Estimated by a model fitted to DFT

{"formula": "SiC", "sg": "F-43m", "case": "vanadium migration by the vacancy mechanism, 3C, on C's site, paired with a vacancy of C, charge +1", "xc": "estimated r2SCAN meta-GGA", "migration barrier [eV]": 5.7}
{"formula": "tetragonal SrTiO3", "case": "Ag on Sr's site next to F on O's site", "xc": "ML-predicted HSE06", "equilibrium binding energy at the conduction band's bottom [eV]": 0.08}
{"formula": "HfZrO4", "sg": "Pc", "case": "complex of Mg in place of one Hf atom and a F_i interstitial, an ordered alloy", "xc": "estimated HSE06", "neutral complex dissociation energy [eV]": 0.72}
{"formula": "wurtzite AlN", "sg": "P63mc", "case": "Mn at an Al site paired with S on the N site", "xc": "ML-predicted HSE06", "binding energy with the Fermi level at mid-gap [eV]": 1.03}